# Values estimated by a neural network (not simulated directly)

In$_{7}$(PO$_{4}$)$_{6}$ (P-1, #2), (001) surface, from the bulk band edges / ML-r²SCAN+U / E$_{vac}$ − E$_{VBM}$ 5.71 eV
Er/AlN (0001) Schottky junction / ML-r2SCAN meta-GGA / interfacial energy σ -0.03 J m⁻²
SrRh (P6$_{3}$/mmc, #194) / ML-r²SCAN+rVV10 / E$_{form}$ -0.23 eV atom⁻¹
SrF2 (Pa-3) / ML-r²SCAN and HSE06 / ε(0) 8.3
niobium trisulfide (P2$_{1}$/c, #14), point defect $\mathrm{F_{S}}$ / ML-r²SCAN+rVV10 with HSE06 band edges (remark: further charges may be stable) / (0/−1) thermodynamic transition level above the valence band edge 0.72 eV
Pm-3m YMg(111) on P-3m1 SrMg2Bi2(0001) / ML-r²SCAN+rVV10 with HSE06 band edges (remark: this method failed a lab check) / n-SBH 0.28 eV
Y$_{3}$Fe (Pnma, #62), (110) surface / ML-r2SCAN meta-GGA / workfunction 3.19 eV
tetragonal NbP (001) contact to monoclinic Li$_{3}$TaO$_{4}$ (001) / ML-r²SCAN+rVV10 with HSE06 band edges (remark: this method failed a lab check) / n-SBH 1.69 eV
melt-quenched amorphous S-Sb-As (37 at.% Sb and 10 at.% As, balance S) / ML-r²SCAN+D3 (remark: a learned potential made the glass) / E$_{form}$ -0.16 eV atom⁻¹
hexagonal Mo$_{2}$GaC (0001) contact to rhombohedral Bi$_{2}$GeTe$_{4}$ (0001) / ML-r²SCAN+rVV10 with HSE06 band edges (remark: this method failed a lab check) / n-SBH -0.44 eV
ZrIrSi (Pnma), (001) surface / ML-r2SCAN meta-GGA / workfunction 4.09 eV
Ag$_{2}$BeIn$_{2}$S$_{5}$ (C222$_{1}$, #20), (011) surface / ML-r2SCAN meta-GGA / E$_{vac}$ − E$_{VBM}$ 6.06 eV
LaCu$_{2}$/6H-SiC (0001) Schottky junction / ML-r²SCAN with HSE06 band edges (remark: this method failed a lab check) / n-SBH 1.00 eV
film of hexagonal BeO (10-10) on zircon-type HfSiO$_{4}$ (100) / ML-r²SCAN+rVV10 with HSE06 band edges / band offset VBM(BeO) − VBM(HfSiO$_{4}$) 0.75 eV
ordered Sr$_{0.25}$Ca$_{0.75}$Ge$_{2}$Pd$_{3}$ (Imma, #74) / ML-HSE06 hybrid DFT / estimated electronic band gap 0.00 eV
Rh (111)–single-layer TiS$_{3}$ interface / ML-r²SCAN+rVV10 / work of adhesion W$_{adh}$ for rigid separation 2.44 J m⁻²
junction between In$_{x}$Ga$_{1-x}$P (x = 0.9375) and GaAs$_{1-x}$P$_{x}$ (x = 0.6875) on Al$_{0.9375}$Ga$_{0.0625}$P(110) / ML-HSE06 + spin-orbit coupling (remark: this method failed a lab check) / band offset VBM(In$_{0.9375}$Ga$_{0.0625}$P) − VBM(GaAs$_{0.3125}$P$_{0.6875}$) 0.24 eV
Pb$_{2}$MnSi$_{2}$O$_{7}$Br (P4bm, #100) / ML-HSE06 hybrid DFT / estimated electronic band gap 3.43 eV
TiPd$_{9}$P$_{2}$ (P4/mmm, #123) / ML-r2SCAN meta-GGA / E$_{form}$ -0.45 eV atom⁻¹
Na$_{2}$USiO$_{6}$ (I4$_{1}$/acd, #142) / ML-r2SCAN meta-GGA / estimated electronic band gap 2.43 eV
TcFe$_{2}$B (Cmcm, #63) / ML-r2SCAN meta-GGA / E$_{form}$ -0.14 eV atom⁻¹
melt-quenched amorphous Te-Si (15 at.% Si, balance Te) / ML-r²SCAN+D3 (remark: a learned potential made the glass) / estimated band gap E$_{g}$ excluding band-tail states 1.02 eV
Sb (0001)–single-layer ZrS$_{2}$ interface / ML-r²SCAN+rVV10 with HSE06 band edges (remark: this method failed a lab check) / n-SBH 0.25 eV
Pd (Fm-3m), dilute Bi solute / ML-r2SCAN meta-GGA / ΔH$_{sol}$ (elemental solute reference) -0.96 eV